# Output of a DFT surrogate

ML-r2SCAN meta-GGA run on YCoSi2 (R-3m) finished: plasma energy = 4.11 eV
ML-r2SCAN+rVV10 with HSE06 band edges run on CuZn(110) on SrO(110) (rock salt structure) finished: ΦBn = 1.69 eV
ML-r2SCAN meta-GGA run on MoPd6Au (P4/mmm) finished: shear elastic modulus = 73 GPa
ML-r2SCAN meta-GGA run on Ca2Pt4CuP3 (P-4m2) finished: plasma energy = 4.12 eV
ML-r2SCAN meta-GGA run on a-Fe0.65Ni0.03B0.32 (remark: a learned potential made the glass) finished: mass per unit volume = 7.15 g/cm³
ML-HSE06 with spin–orbit coupling run on In0.75Al0.25As0.25P0.75/Zn0.8125Mg0.1875S0.4375Se0.5625 on GaAs0.875P0.125(001) (remark: this method failed a lab check) finished: Ev(In0.75Al0.25As0.25P0.75) - Ev(Zn0.8125Mg0.1875S0.4375Se0.5625) = 0.98 eV
an ML model of a dielectric-dependent hybrid with spin–orbit coupling run on β-Al0.75In0.5Ga0.75O3/β-Ga0.75Al1.25O3 heterojunction on a (010) β-Al0.25In0.25Ga1.5O3 substrate (remark: this method failed a lab check) finished: Ev(β-Al0.75In0.5Ga0.75O3) - Ev(β-Al1.25Ga0.75O3) = 0.10 eV
ML-r2SCAN+rVV10 with HSE06 band edges run on titanium nitride (100)/copper gallium telluride (110) (remark: this method failed a lab check) finished: ΦBn = 0.89 eV
ML-r2SCAN+rVV10 run on Nb4KrF22 (P-1) finished: ΔHf = -2.98 eV/atom
ML-r2SCAN+U run on MgMoO4 (P2/c), neutral Mg vacancy, Mg-rich finished: E_f = 9.57 eV
ML-r2SCAN+rVV10 on a learned potential's paths run on CeDyS3 (Pnma), vacancy-mediated S self-diffusion, ion charge: -2, path: the easiest finished: barrier height for migration = 0.79 eV
ML-r2SCAN+rVV10 with HSE06 band edges run on Fm-3m YSe(100) on Pm-3m BaSnO3(100) (remark: this method failed a lab check) finished: ΦBn = -0.88 eV
ML-r2SCAN meta-GGA run on Ti2Ni4Zn3 (C2/m) finished: predicted band gap Eg = 0.00 eV
ML-r2SCAN meta-GGA run on Y-doped Cu at 550 K finished: grain boundary segregation free energy = -1.45 eV
ML-r2SCAN meta-GGA run on Tl in Ag at 400 K finished: grain boundary segregation free energy = -0.28 eV
ML-r2SCAN meta-GGA run on TlGdSe2 (R-3m), neutral Se vacancy defect, under selenium-rich conditions finished: E_f = 4.33 eV